A fitted model's guesses (not simulated directly)

With ML-HSE, we obtain for Cs<sub>3</sub>KTc<sub>2</sub>O<sub>8</sub> in Aem2, #39 an estimated bandgap energy of 1.67 eV.

Calculations on LaNdTeO<sub>2</sub> in P-1, #2 with ML-HSE (remark: 4f levels left out) yield an estimated bandgap energy of 2.56 eV.

With ML-DD-r2SCANH with spin-orbit coupling, we obtain for PbThF<sub>6</sub> in P-31c, #163 an estimated bandgap energy of 8.56 eV.

With ML-HSE, we obtain for CaSrLa4Re8S24 in Pm an estimated bandgap energy of 1.81 eV.

Calculations on Na<sub>3</sub>Cu<sub>9</sub>Te<sub>4</sub>S<sub>16</sub> in P-4m2, #115 with ML-HSE yield an estimated bandgap energy of 1.01 eV.

With ML-HSE, we obtain for Sn<sub>3</sub>Zr<sub>5</sub>Si<sub>2</sub>O<sub>20</sub> in Cmm2, #35 an estimated bandgap energy of 4.52 eV.

With ML-HSE, we obtain for Na3Li3Fe6Ge2O16 in P-1 an estimated bandgap energy of 3.48 eV.

With ML-HSE, we obtain for Rb<sub>2</sub>Li<sub>2</sub>CeO<sub>4</sub> in C2/m, #12 an estimated bandgap energy of 4.21 eV.

With ML-DD-RSH-CAM with spin-orbit coupling, we obtain for Ce(OH)2Cl in P21/m an estimated bandgap energy of 5.94 eV.

Calculations on CaMo(SbO<sub>4</sub>)<sub>2</sub> in C2/m, #12 with ML-HSE yield an estimated bandgap energy of 1.73 eV.

Calculations on Y<sub>3</sub>Os<sub>4</sub>Si<sub>12</sub> in Cmce, #64 with ML-HSE yield an estimated bandgap energy of 0.00 eV.

With ML-HSE, we obtain for Rb<sub>2</sub>CaPuGe<sub>2</sub>Se<sub>10</sub> in P2/m, #10 an estimated bandgap energy of 1.34 eV.